Surrogate-model predictions for known or invented materials

formula & symmetry & method & result \\
\hline
Mg2As2O7 & C2/m & ML-r²SCANh & electronic part of the relative permittivity (ε$_{el}$) 2.9 \\
TlPrMo$_2$O$_8$ & Pbcn & ML-DFT-HSE06 & electronic part of the relative permittivity (ε$_{el}$) 3.6 \\
Bi$_3$RuNb$_{12}$O$_{36}$ & P1 & ML-DFT-HSE06 & electronic part of the relative permittivity (ε$_{el}$) 5.2 \\
BaIn$_2$Te$_4$ & Cccm & ML-r²SCAN and r²SCAN+rVV10 & electronic part of the relative permittivity (ε$_{el}$) 7.4 \\
BaSc2Nb2O9 & I4/mmm & ML-DFT-r2SCAN & high-frequency dielectric constant ε$_∞$ (r2SCAN) 5.2 \\
BaZn$_9$Ni$_2$O$_{12}$ & I$\bar{4}$2m & ML-DFT-r2SCAN & high-frequency dielectric constant ε$_∞$ (r2SCAN) 4.8 \\
orthorhombic EuSc2Se4 & No. 62 & ML-r²SCANh & electronic part of the relative permittivity (ε$_{el}$) 7.8 \\
Pa3SbTe4Cl4O12 & P-1 & ML-DFT-HSE06 & electronic part of the relative permittivity (ε$_{el}$) 4.8 \\